| crystal | symmetry | case | method | ΔE for site exchange of a nearby atom pair [eV] |
|---|---|---|---|---|
| Y$_{2}$NiSnSe$_{6}$ | P2$_{1}$/c | Se–Ni antisite pair, charge: 0 | ML-r2SCAN+rVV10 | 2.6 |
| V2RhSe7 | C2/m | Rh and V on each other's sites, charge: 0 | ML-r2SCAN+rVV10 | 0.7 |
| TiTa$_{2}$Si | Cmcm | Ti–Si antisite pair, charge: 0 | ML-DFT (r2SCAN) | 2.2 |
| AlAs | F-43m | As and Al on each other's sites, charge: 0 | ML-DFT (r2SCAN) | 3.4 |
| Be2Ge2As3Sb | C2 | Be and Ge on each other's sites, charge: 0 | ML-DFT (r2SCAN) | 0.8 |
| barium dititanate | Cmcm | Ba–Ti antisite pair, charge: 0 | ML-DFT (r2SCAN) | 4.7 |
| Ca$_{3}$PdPt$_{2}$ | Cmmm | Pt–Ca antisite pair, charge: 0 | ML-DFT (r2SCAN) | 3.3 |
| ordered Cd$_{0.75}$Mg$_{0.25}$Se | P$\bar{4}$3m | Cd–Mg antisite pair, charge: 0 | ML-r2SCAN+rVV10 | 0.0 |
| SrLu2O4 | Pnma | Sr and Lu on each other's sites, charge: 0 | ML-DFT (r2SCAN) | 1.6 |
| Co$_{2}$Cu$_{4}$Sn$_{3}$O$_{9}$ | P2/m | Cu–Sn antisite pair, charge: 0 | ML-DFT (r2SCAN) | 1.7 |
| Ga$_{2}$Co$_{3}$SbP$_{10}$ | I4$_{1}$/a | P–Sb antisite pair, charge: 0 | ML-r2SCAN+rVV10 | 0.7 |
| Hf$_{4}$FeCo$_{3}$ | I4/mmm | Fe–Co antisite pair, charge: 0 | ML-DFT (r2SCAN) | 0.1 |